Estimates, from a fitted model

# ML-estimated formation enthalpy [eV/at.]; ML-estimated Debye temperature [K]
NdIO = -2.98 203
dysprosium indate (DyInO3) = -2.92 406
Al12ZrSi3C13 = -0.31 780
lutetium(III) selenide (Lu2Se3) = -2.02 216
In1.1Pd0.9 = -0.60 240
Fe11ScSm = -0.07 379
SnLiCl5 = -1.41 194
Au13Pt2Mn3 = -0.14 181
OOs3 = -0.09 310
Cd2S11 = -0.23 204
KRhF4 = -2.28 320
Rb0.1K2.9IO5 = -1.35 267
AgClO2F2 = -0.53 158
Ni2Al5Zr4 = -0.67 465
Rb2NaGdCl6 = -2.43 200
RuV2O7 = -1.97 379
TeSeO5 = -0.94 281
Gd0.2Sm0.8ScO3 = -3.90 519
Co2NiGe = -0.21 374
CeSiNi4 = -0.56 373
Zn3Ga = -0.06 312
Er5As3 = -1.33 253
TcHS4 = -0.34 221
YbNa4B9O17 = -2.72 454